Output of a DFT surrogate for materials that may not exist (not calculations)

## Ag₂B₂Se₃S in #5, Hᵢ defect, optimal growth conditions for forming the defect
ML-r²SCAN+rVV10 with HSE06 band edges results
remark: further charges may be stable
formation energy with Fermi level in mid gap: 1.51 eV

## tantalum chromium carbide (TaCr₂₂C₆) in #225, (111) surface
ML-r2SCAN results
adsorption energy of OH by r2SCAN: -2.00 eV

## Be₃Ga₄Si₄Sn₂As₁₂ in #14
ML-r2SCAN results
hole mass: 0.37 m_e

## cesium scandium telluride (CsSc₃Te₄) in #166, (0001) surface
ML-r2SCAN results
surface energy: 0.33 J/m2

## YTa3O6 in R-3, neutral O vacancy, O-rich
ML-r²SCAN+U results
defect formation energy: 6.18 eV

## amorphous In74Al12Sn8Mg6 oxide
ML-r2SCAN results
remark: a learned potential made the glass
static dielectric constant: 15.0

## CdGa4As4S in R3m, neutral S vacancy, S-rich
ML-r2SCAN results
defect formation energy: 2.71 eV

## Ga solute in hcp Co at 600 K
ML-r2SCAN results
free energy of segregation to grain boundaries: -0.17 eV

## Ni₇PdHf₈ intermetallic in #2, (-111) surface
ML-BEEF-vdW, on RPBE's structures results
adsorption energy of S by BEEF-vdW: -3.07 eV

## K2GeTe4 in Pnma
ML-r2SCAN results
bulk modulus: 15.1 GPa

## film of Pb(001) on CaF₂(111)
ML-r²SCAN+rVV10 with HSE06 band edges results
electron barrier: 3.69 eV

## lithium magnesium bromide (Li₂MgBr₆) in #62
ML-r²SCAN+rVV10 results
bulk modulus: 20.3 GPa